- HoCu2Se2S2 [P4mm]: ML-HSE06 (remark: 4f levels left out) predicted band gap 0.00 eV
- La3ScCr6O24 [I4mm]: ML-r2SCAN+U formation energy -2.38 eV per atom
- Cu with Au in solid solution (550 K): ML-r2SCAN free energy of segregation to grain boundaries -0.33 eV
- La2CrCu4AsSe4O4 [Cc]: ML-r2SCAN electronic permittivity 10.3
- melt-quenched amorphous B₂₅.₄Ca₂₁.₅Al₂O₂₈.₇N₂₂.₅: ML-r2SCAN+rVV10 (remark: a learned potential made the glass) density 2.60 g/cm³
- In4TcNi8O20 [I23], neutral oxygen vacancy (V_O), O-rich chemical potentials: ML-r2SCAN+U formation energy 2.25 eV
- Rb7Na14Tl5Bi7BrCl46(001) surface [Pm]: ML-r2SCAN+rVV10 surface energy 0.21 J/m²
- R-3m Bi(0001) on Cmcm CrB(111): ML-r2SCAN+rVV10 (remark: this method failed a lab check) work of separation 1.18 J/m²
- CeScSbPt8 [P-6m2]: ML-r2SCAN shear modulus 58 GPa
- SrCa2ScTe4 [P2/m]: ML-r2SCAN+rVV10 shear modulus 28.6 GPa
- K2MgHfSe4 [P2/m]: ML-r2SCAN+rVV10 shear modulus 27.9 GPa
- amorphous La73Ti14Al7Zr6 oxide: ML-r2SCAN (remark: a learned potential made the glass) static dielectric constant 24.6
- MnZn5 [P-62m]: ML-r2SCAN shear modulus 45.3 GPa
- Rb3OCl [Pm-3m], (110) surface: ML-r2SCAN surface energy 0.23 J/m²
- K4(MnO3)2·3H2O [C2/c]: ML-r2SCAN and r2SCAN+rVV10 static dielectric constant 7.2
- CuGeAsTe [R3m]: ML-PBEsol predicted band gap 0.00 eV
- MgPtO3 [R3c], native oxygen interstitial (O_i): ML-r2SCAN with HSE06 band edges (remark: further charges may be stable) transition level above valence band (+1/0) 0.53 eV
- ScFeB4 [Pbam]: ML-r2SCAN predicted band gap 0.00 eV
- Cu3MgTe4 [P-43m], Te on Cu's site: ML-r2SCAN+rVV10 with HSE06 band edges (remark: further charges may be stable) transition level above valence band (+1/0) 0.50 eV
- interface of β-Al0.75Ga1.25O3 with β-In0.25Ga1.75O3 grown on β-AlGaO3(010): an ML model of a dielectric-dependent hybrid + SOC (remark: this method failed a lab check) electron barrier from the first layer into the second -1.12 eV
- KNa2NiBiO [Amm2]: ML-r2SCAN+rVV10 shear modulus 15.5 GPa
- amorphous Mo45Ta32Si13P10: ML-r2SCAN (remark: a learned potential made the glass) formation energy -0.15 eV/atom
- film of Sb(0001) on LiCl(110): ML-r2SCAN+rVV10 with HSE06 band edges electron barrier 4.32 eV
- ThGe6Se8(11-20) surface [R-3]: ML-r2SCAN+rVV10 ionization energy 5.26 eV